Neural-network predictions (not first-principles results)

Calculations on W4Cr3 (No. 191) with ML-r²SCAN yield an elastic stiffness C12 of 231 GPa.
Calculations on CaBi2CoO5 (No. 2) with ML-r2SCAN+U yield an elastic stiffness C12 of 37 GPa.